Task: estimate the ML-r²SCAN+rVV10 with HSE06 band edges result for Bi on O's site in BiScO3 (space group P21/m) (in the growth that favours it most) (remark: further charges may be stable).
Answer: formation energy (E$_F$ = E$_g$/2) 3.15 eV

Q: What does ML-r²SCAN+rVV10 with HSE06 band edges give for a magnesium-on-bismuth substitution in monoclinic GeBi$_4$O$_7$ (space group #11) (in the growth that favours it most) (remark: further charges may be stable)?
A: The formation energy (E$_F$ = E$_g$/2) is 1.21 eV.

Task: estimate the ML model of the study of a defect (r²SCAN, against HSE06's band edges, with one trapped carrier's self-interaction removed) result for an indium-on-tin substitution in monoclinic AgSnF$_5$ (space group #15) (remark: further charges may be stable).
Answer: ΔH$_f$ of the defect at E$_F$ = E$_{VBM}$ + E$_g$/2 in its most favorable growth limit 0.25 eV

Task: estimate the ML model of the study of a defect (r²SCAN+rVV10, against HSE06's band edges) result for Ni on Ge's site in Ge4TeSe3 (space group Pmn21) (remark: further charges may be stable).
Answer: ΔH$_f$ of the defect at E$_F$ = E$_{VBM}$ + E$_g$/2 in its most favorable growth limit 0.57 eV

Q: What does an ML model of the study of a defect (r²SCAN, against HSE06's band edges) give for a cerium-on-indium substitution in cubic Ga$_7$InP$_8$ (space group #216) (remark: further charges may be stable)?
A: The ΔH$_f$ of the defect at E$_F$ = E$_{VBM}$ + E$_g$/2 in its most favorable growth limit is 2.83 eV.

Q: What does an ML model of the study of a defect (r²SCAN+rVV10, against HSE06's band edges) give for interstitial Zn in CsK2Au3Sb2 (space group R-3m) (remark: further charges may be stable)?
A: The ΔH$_f$ of the defect at E$_F$ = E$_{VBM}$ + E$_g$/2 in its most favorable growth limit is 1.71 eV.

Q: What does ML-r²SCAN+rVV10 with HSE06 band edges give for a barium-on-strontium substitution in trigonal SrMg$_2$Bi$_2$ (space group #164) (in the growth that favours it most) (remark: further charges may be stable)?
A: The formation energy (E$_F$ = E$_g$/2) is 0.04 eV.

Task: estimate the ML-r²SCAN with HSE06 band edges result for Sr on Ba's site in SrBaSi (space group Pnma) (in the growth that favours it most) (remark: further charges may be stable).
Answer: formation energy (E$_F$ = E$_g$/2) -0.01 eV

Task: estimate the ML-r²SCAN+rVV10 with HSE06 band edges result for an antimony antisite on the selenium site in rhombohedral CdIn$_4$Sb$_4$Se (space group #160) (in the growth that favours it most) (remark: further charges may be stable).
Answer: formation energy (E$_F$ = E$_g$/2) 0.25 eV

Q: What does ML-r²SCAN+rVV10 with HSE06 band edges give for Al on Mg's site in MgTe (space group P63mc) (in the growth that favours it most) (remark: further charges may be stable)?
A: The formation energy (E$_F$ = E$_g$/2) is 0.18 eV.

Q: What does ML-r²SCAN with HSE06 band edges give for a missing strontium atom in monoclinic Sr$_3$Mg$_2$P$_4$ (space group #12) (in the growth that favours it most) (remark: further charges may be stable)?
A: The formation energy (E$_F$ = E$_g$/2) is 1.90 eV.

Q: What does ML-r²SCAN+rVV10 with HSE06 band edges give for an erbium-on-mercury substitution in cubic HgZn$_7$Te$_8$ (space group #216) (in the growth that favours it most) (remark: further charges may be stable)?
A: The formation energy (E$_F$ = E$_g$/2) is 1.65 eV.